Estimates from a network trained on simulations for materials that may not exist.

Crystal; Symmetry; Theory; Remark; Result
CoAl(110)/YTaO4(010) interface; -; ML-r2SCAN+rVV10 with HSE06 band edges; -; n-SBH 1.10 eV
CsHP2O6; Fmm2; ML-DFT (r2SCAN); -; clamped-ion dielectric permittivity ε(∞) 2.30
1L PdSe2 in contact with Al(100); -; ML-r2SCAN+rVV10 with HSE06 band edges; this method failed a lab check; n-SBH 1.07 eV
ScGa3O3(11-21) surface; P-31m; ML-DFT (r2SCAN); -; work function φ 3.91 eV
WV/HfO2, interfacial oxygen 4.5 nm⁻²; -; ML-DFT (r2SCAN); a learned potential made the glass; work of separation W_sep without relaxation 3.34 J/m^2
hexagonal Pt2B(0001)/hexagonal InN(11-20) interface; -; ML-r2SCAN+rVV10 with HSE06 band edges; this method failed a lab check; n-SBH -0.64 eV
Zn3BeS4; P-43m; ML-DFT (r2SCAN); -; κ_L (avg., isotopically pure, 300 K, r2SCAN-BTE) 21.7 W m-1 K-1
GaAs0.125Sb0.875/In0.75Ga0.25As0.625P0.375 on GaAs(001); -; ML-HSE06 with spin–orbit coupling; this method failed a lab check; CBM of In0.75Ga0.25As0.625P0.375 relative to GaAs0.125Sb0.875 -0.50 eV